Approximate values from a learned model for real and hypothetical materials

TaPtZn (space group Fdd2), (110) surface by ML-DFT-r2SCAN → E_vac − E_F 4.50 eV
Pt4SmN(10-12) surface (space group P6/mmm) by ML-DFT-r2SCAN → E_vac − E_F 4.75 eV
L10 RhTi(101) surface by ML-DFT-r2SCAN → E_vac − E_F 4.22 eV
Nb2Zr2N3(01-18) surface (space group R-3m) by ML-DFT-r2SCAN → E_vac − E_F 2.86 eV
Co4As3S5 (space group R3), (11-23) surface by ML-DFT-r2SCAN → E_vac − E_F 5.09 eV
BiSb2Se5 (space group P2/c), (11-1) surface by ML-r²SCAN+rVV10 → E_vac − E_F 4.96 eV
NbTh5C6(010) surface (space group C2/m) by ML-DFT-r2SCAN → E_vac − E_F 2.51 eV
Rh4WSc3(421) surface (space group P4/mmm) by ML-DFT-r2SCAN → E_vac − E_F 3.77 eV
AuPd2(010) surface (space group Pnma) by ML-DFT-r2SCAN → E_vac − E_F 5.18 eV
SbTi4Co5(111) surface (space group P4/mmm) by ML-DFT-r2SCAN → E_vac − E_F 3.93 eV
Mn2V(10-11) surface (space group P63/mmc) by ML-DFT-r2SCAN → E_vac − E_F 4.01 eV
AlGa2Cu8(20-1) surface (space group C2/m) by ML-DFT-r2SCAN → E_vac − E_F 4.57 eV
W2RuC(201) surface (space group P4/mmm) by ML-DFT-PBEsol → E_vac − E_F 4.72 eV
Pt2In(001) surface (space group I4/mmm) by ML-DFT-r2SCAN → E_vac − E_F 4.72 eV
Bi4Y5Te5(112) surface (space group I4/mmm) by ML-r²SCAN+rVV10 → E_vac − E_F 4.06 eV
Co2CaZr(110) surface (space group Fm-3m) by ML-DFT-r2SCAN → E_vac − E_F 3.36 eV
Zr4Sc4MoN6 (space group C2/m), (11-2) surface by ML-DFT-r2SCAN → E_vac − E_F 2.91 eV
chromium diboride (CrB2) (space group P63/mmc), (10-11) surface plane by ML-DFT-r2SCAN → E_vac − E_F 4.81 eV
Au3Co2K(010) surface (space group Cmcm) by ML-DFT-r2SCAN → E_vac − E_F 3.27 eV
Ti5ZnSi2 (space group Cmmm), (221) surface by ML-DFT-r2SCAN → E_vac − E_F 4.14 eV
LaSrBr4(010) surface (space group C2/c) by ML-r²SCAN+rVV10 → E_vac − E_F 2.70 eV
AgPd2Fe(10-11) surface (space group R3m) by ML-r²SCAN+rVV10 → E_vac − E_F 4.56 eV
AuPdSr6(201) surface (space group Pm-3) by ML-DFT-r2SCAN → E_vac − E_F 2.63 eV
CoAl2Ni8(102) surface (space group P4/mmm) by ML-DFT-r2SCAN → E_vac − E_F 4.64 eV
Sr3Mg3Au2 (space group Pnma), (001) surface by ML-DFT-r2SCAN → E_vac − E_F 2.69 eV
RhCo3(310) surface (space group Pm-3m) by ML-DFT-r2SCAN → E_vac − E_F 4.54 eV
Al2Fe5Ge(010) surface (space group C2/m) by ML-DFT-r2SCAN → E_vac − E_F 4.60 eV
Ti19CuN20(110) surface (space group Imma) by ML-DFT-r2SCAN → E_vac − E_F 2.99 eV
Ga2Rh2Ba(110) surface (space group Fddd) by ML-DFT-r2SCAN → E_vac − E_F 3.54 eV
Mo3C(001) surface (space group Immm) by ML-r²SCAN+D4 → E_vac − E_F 4.41 eV
HfNiMn(013) surface (space group Imma) by ML-r²SCAN+rVV10 → E_vac − E_F 4.04 eV
Zr3Te (space group Amm2), (001) surface by ML-DFT-r2SCAN → E_vac − E_F 3.71 eV